Neural-network predictions for known or invented materials (not calculations).

* rhenium in P63/mmc, Cu as a dilute alloying solute: ML-DFT (r2SCAN) solution energy relative to the elemental solute 0.74 eV
* Ac4N2Se2O in P-1: ML-DFT (r2SCAN) static k value 20.0
* (310)-oriented Li5Sb4S9 surface in I4/mmm: ML-r2SCAN+rVV10 work function φ 4.93 eV
* Ca4Fe2P3 in P-3m1: ML-r2SCAN+rVV10 bulk elastic modulus 43.7 GPa
* Al0.5Ti0.5O1.5N0.17/Ge interface: ML-r2SCAN with hybrid band edges (remark: a learned potential made the glass; this method failed a lab check) conduction band discontinuity ΔEc (positive if higher in the insulator) 1.41 eV
* ZrPdGe in F-43m: ML-DFT (r2SCAN) me* 0.70 m0
* Y4Sb3O in P-3m1: ML-hybrid DFT (HSE06) estimated E_gap 0.00 eV
* junction between AlAs1−xPx (x = 0.125) and AlP, pseudomorphic on GaAs(001): ML-HSE06 + SOC (remark: this method failed a lab check) valence band discontinuity ΔEv (positive if higher in the first layer) 0.30 eV